Approximate values from a learned model for materials that may not exist

At the ML-HSE06 hybrid DFT level, monoclinic francium thallium scandium telluride (Fr₃TlSc₂Te₆) in C2/c shows an estimated VBM–CBM gap of 0.9 eV.
According to ML-r2SCAN meta-GGA, monoclinic intermetallic La₈CoRuRh₂ in P2/m has an estimated VBM–CBM gap of 0.0 eV.
At the ML-HSE06 hybrid DFT level, amorphous Sr66Si26Y8 oxynitride with 20% N (remark: a learned potential made the glass) shows an estimated band gap including tail states of 3.2 eV.
According to ML-HSE06 hybrid DFT, tetragonal Ge₃PtO₄(121) in P4₂/m (from the bulk band edges) has an ionisation energy of 5.7 eV.
According to ML-HSE06 hybrid DFT, interstitial Ti in cubic thorium titanium oxide (Th₃TiO₈) in P-43m (remark: further charges may be stable) has a trap level E_t − E_v (-/0) of 4.7 eV.
At the ML-HSE06+SOC level, the In₀.₆₈₇₅Ga₀.₃₁₂₅As–In₀.₀₆₂₅Al₀.₈₁₂₅Ga₀.₁₂₅As heterointerface, (110) orientation, at the in-plane lattice constant of GaAs (remark: this method failed a lab check) shows an E_v(In₀.₆₈₇₅Ga₀.₃₁₂₅As) - E_v(In₀.₀₆₂₅Al₀.₈₁₂₅Ga₀.₁₂₅As) of 0.7 eV.
According to ML-r2SCAN meta-GGA, the (201) face of monoclinic palladium chromium oxide (PdCrO₄) in C2/c has an ionisation energy of 6.9 eV.
At the ML-r2SCAN meta-GGA level, the TaSi₂/ZnO (10-10) interface shows an interfacial energy σ of 1.3 J m⁻².
At the ML-r2SCAN meta-GGA level, tetragonal intermetallic La₅Mg₂Bi in I4/mcm shows a formation energy per atom of -0.3 eV atom⁻¹.
According to ML-HSEsol, orthorhombic ZnIn₃Sb₃S in Pmn2₁ has a low-frequency dielectric constant of 14.
According to ML-r2SCAN meta-GGA, monoclinic KTlAs₂S₄ in P2₁ has a direction-averaged coefficient of linear thermal expansion (CLTE) at 300 K of 26 10⁻⁶/K.
At the ML model of a dielectric-dependent hybrid+SOC level, β-AlIn0.25Ga0.75O3/β-AlGaO3 on β-Ga2O3(001) (remark: this method failed a lab check) shows an E_c(β-AlGaO₃) - E_c(β-AlIn₀.₂₅Ga₀.₇₅O₃) of 0.4 eV.